Estimated by a model fitted to DFT

Formula & System & Theory & Result \\
\hline
tetragonal rutile SnO2 & Mn interstitial and one Hf atom in place of a host Sn atom side by side & ML-predicted HSE06 & binding energy of the 0 complex 0.22 eV \\
4H-SiC & La substituting for Si as a nearest neighbour of the O interstitial & ML-estimated HSE06 & stabilization energy of the pair in La_Si(-1) + O_i(-2) → La_Si–O_i(-3) -0.11 eV \\